Surrogate-model predictions for real and hypothetical materials (not first-principles results):

* Ba1 Ga1 H1 Si1 (space group P3m1): ML-r²SCAN peak electromechanical coupling k² of the shear thickness mode 1 %
* B2 O2 S1 (space group Imm2): ML-r2SCAN+rVV10 and r2SCAN peak electromechanical coupling k² of the shear thickness mode 3 %
* F5 H2 Mg1 Ti2 (space group I4̄m2): ML-r2SCAN+U and HSE06 peak electromechanical coupling k² of the shear thickness mode 0 %
* LaAgMgF6 (space group P42nm): ML-r²SCAN peak electromechanical coupling k² of the shear thickness mode 1 %
* B2 Cd2 O5 (space group P2₁2₁2₁): ML-r²SCAN peak electromechanical coupling k² of the shear thickness mode 1 %
* Mo1 O7 Sc3 (space group P2₁2₁2₁): ML-r2SCAN+U and HSE06 peak electromechanical coupling k² of the shear thickness mode 0 %
* Cr2 O1 Se4 Si1 (space group P2₁): ML-r²SCAN peak electromechanical coupling k² of the shear thickness mode 1 %
* Ag1 Al1 S4 Zn2 (space group I4̄2m): ML-r²SCAN peak electromechanical coupling k² of the shear thickness mode 2 %
* AgCd2GaS4 (space group I-42m): ML-r²SCAN peak electromechanical coupling k² of the shear thickness mode 5 %
* B6 Ca4 O12 Te1 (space group I4̄3m): ML-r²SCAN peak electromechanical coupling k² of the shear thickness mode 6 %
* B1 In1 Mn1 S4 (space group I4̄): ML-r2SCAN+rVV10 and HSE06 peak electromechanical coupling k² of the shear thickness mode 2 %
* Mg1 Sb2 (space group Pna2₁): ML-r²SCAN peak electromechanical coupling k² of the shear thickness mode 0 %
* N1 O1 Sc1 Zn1 (space group Pca2₁): ML-r²SCAN peak electromechanical coupling k² of the shear thickness mode 15 %
* Ca1 H1 Si1 Tl1 (space group P3m1): ML-r²SCAN peak electromechanical coupling k² of the shear thickness mode 3 %
* Rb3ZnBiP2 (space group R3m): ML-r²SCAN peak electromechanical coupling k² of the shear thickness mode 1 %
* B3 Li1 S6 Sr1 (space group Cc): ML-r²SCAN peak electromechanical coupling k² of the shear thickness mode 1 %